Surrogate-model predictions

the Ti$_{6}$O (10$\bar{1}$0) [P$\bar{3}$1c]/LiTa$_{3}$O$_{8}$ (010) [C2/c] interface was studied in ML-predicted r2SCAN+rVV10 (remark: this method failed a lab check: work of separation), where its work of separation equals 3.09 J/m².